Predictions of a model fitted to DFT for known or invented materials (not simulated directly)

monoclinic NaSb(CO3)2 in C2/c by ML-r2SCAN → electron effective mass m* 2.73 m_0
monoclinic Fr2KInCl6 in P2/c by ML-r2SCAN+rVV10 → electron effective mass m* 0.64 m_0
Li2GdNpO2Te2 in P4mm by ML-r2SCAN → electron effective mass m* 4.8 m_0
Bi2WO7 in Cm by ML-r2SCAN+rVV10 → electron effective mass m* 1.21 m_0
trigonal Cs2PtO2 in P-31m by ML-r2SCAN+rVV10 → electron effective mass m* 8.2 m_0
monoclinic Na2ZnSiSe4 in Pc by ML-r2SCAN, without spin-orbit coupling, over all directions → electron effective mass m* 0.28 m_0
trigonal CsTi2SbO6 in P-3 by ML-r2SCAN → electron effective mass m* 4.1 m_0
trigonal ScInVCl6 in P-31c by ML-r2SCAN+U+rVV10 → electron effective mass m* 6.0 m_0
Sc3WO6 in R3 by ML-r2SCAN → electron effective mass m* 3.3 m_0
triclinic BiZn2VO6 in P-1 by ML-r2SCAN+rVV10 → electron effective mass m* 3.4 m_0
monoclinic AgCeP2S6 in P21/c by ML-r2SCAN → electron effective mass m* 38 m_0
Ba3MgSc2O12 in P-1 by ML-r2SCAN → electron effective mass m* 1.82 m_0